Surrogate-model predictions

Y(Hf)–B(Hf) in monoclinic HfO2 (space group P21/c) was studied in ML-predicted HSE06 hybrid DFT, where its pairing energy (positive if bound) for neutral pair from neutral constituents equals 1.6 eV.
Ni migration by the vacancy mechanism in SiC (space group P63mc) (4H, on C's site, paired with a vacancy of C, charge 0) was studied in ML-estimated HSE06 hybrid DFT, where its migration barrier equals 4.33 eV.